| Formula | Space group | Method | Remark | Result |
|---|---|---|---|---|
| P63/mmc Re(0001) on P-3m1 CaMg2N2(0001) | - | ML-r²SCAN+rVV10 | this method failed a lab check | work of separation (WoS) 1.6 J m-2 |
| orthorhombic strontium rhodium arsenide SrRh4As3 | Pnma | ML-r²SCAN | - | elastic shear modulus 52 GPa |